In place of calculations or measurements, all entries below give a machine-learned model's estimate of what the named method would yield. Some random noise has been added.

Note that the ML-HSE06 sequential binding energy (energy with which the preformed neutral cluster holds one further neutral interstitial) for the complex formed when the Mo interstitial joins the vacancy-dopant cluster InV in silicon is 2.0 eV.
Here the neutral complex binding energy for the nearest-neighbour pair of Ru at a site normally held by Si and a single Ru atom replacing Ge in SiGe is given by ML-HSE06 as 0.6 eV.
In this work, the binding energy (cost of moving the two defects far apart, all species neutral) for SiGe containing an interstitial F atom and Al occupying one Si site as nearest neighbours at the ML-HSE06 level is about 0.6 eV.
Checked the ML-HSE06 pair dissociation energy (energy needed to split the neutral pair into isolated neutral defects) for the 1NN complex of a substitutional Se atom with one Mo atom in an interstitial position in Si and got about 0.6 eV.
